A fitted model's guesses for real and hypothetical materials:

We ran ML-r2SCAN meta-GGA on Ba₁₄Hf₄NpN₁₇ (R3m, No. 160) (at 300 K) and found that its κ_lat without phonon-isotope scattering is 1.17 W/m·K.

We ran ML-r2SCAN meta-GGA on K3RbU2Te2O14 (Ama2) and found that its isotopically pure average lattice thermal conductivity at room temperature (r2SCAN, BTE) is 1.26 W/m·K.